Properties predicted by machine learning (not first-principles results).

With ML-r²SCAN with HSE06 band edges, we obtain for NbC on top of c-BN(110) (remark: this method failed a lab check) an electron barrier of 2.90 eV.
Calculations on Sc5Si3 on top of InAs(110) with ML-r²SCAN with HSE06 band edges (remark: this method failed a lab check) yield an electron barrier of -0.52 eV.
With ML-r²SCAN with HSE06 band edges, we obtain for LaH2 on top of SiGe(110) (remark: this method failed a lab check) an electron barrier of 0.58 eV.
With ML-r²SCAN with HSE06 band edges, we obtain for HfZn2 on top of Si(111), with segregated Sb (remark: this method failed a lab check) an electron barrier of 0.29 eV.
Calculations on PdSn on top of AlGaN2(000-1) with ML-r²SCAN with HSE06 band edges (remark: this method failed a lab check) yield an electron barrier of 2.64 eV.
With ML-r²SCAN with HSE06 band edges, we obtain for LaPt2 on top of β-Ga2O3(100) (remark: this method failed a lab check) an electron barrier of 0.20 eV.
With ML-r²SCAN with HSE06 band edges, we obtain for VNi2Ga on top of ZnTe(001) (remark: this method failed a lab check) an electron barrier of 1.21 eV.
With ML-r²SCAN with HSE06 band edges, we obtain for NbN on top of Si(110), with segregated Er (remark: this method failed a lab check; 4f levels left out) an electron barrier of 0.38 eV.
With ML-r²SCAN with HSE06 band edges, we obtain for PtCoO2 on InGaAs2(001) (remark: this method failed a lab check) an electron barrier of -0.02 eV.
Calculations on YGa on top of CdZnTe2(001) with ML-r²SCAN with HSE06 band edges (remark: this method failed a lab check) yield an electron barrier of 0.43 eV.
With ML-r²SCAN with HSE06 band edges, we obtain for ZrAl3 on top of β-Ga2O3(010) (remark: this method failed a lab check) an electron barrier of 0.06 eV.
Calculations on VIr on top of CdSe(0001) with ML-r²SCAN with HSE06 band edges (remark: this method failed a lab check) yield an electron barrier of -0.30 eV.
With ML-r²SCAN with HSE06 band edges, we obtain for ScNiGa2 on AlGaN2(000-1) (remark: this method failed a lab check) an electron barrier of 1.87 eV.
Calculations on NbIr3 on top of H-terminated diamond(001) with ML-r²SCAN with HSE06 band edges (remark: this method failed a lab check) yield an electron barrier of 4.67 eV.
With ML-r²SCAN with HSE06 band edges, we obtain for AuCu on top of BAs(001) (remark: this method failed a lab check) an electron barrier of 1.32 eV.
With ML-r²SCAN with HSE06 band edges, we obtain for YS on top of CdS(000-1) (remark: this method failed a lab check) an electron barrier of 0.13 eV.